Crystal & Symmetry & Theory & Remark & Result \\
\hline
AlGaN$_2$(100) [wurtzite (11-20)]/Rb$_2$O(111) interface & - & ML-r2SCAN+rVV10 with HSE06 band edges & - & E$_v$(AlGaN$_2$) - E$_v$(Rb$_2$O) -2.52 eV \\
Ir1 Sn3 Sr3 & R3m & ML-DFT (r2SCAN) & - & predicted energy band gap 0.00 eV \\
P-31m Ta2N(10-10) on Pca21 ZrO2(110) & - & ML-r2SCAN+rVV10 & this method failed a lab check & work of separation W$_{sep}$ 2.92 J m⁻² \\
Y2AgP2O & C2/m & ML-DFT (r2SCAN) & - & hole effective mass 0.39 mₑ \\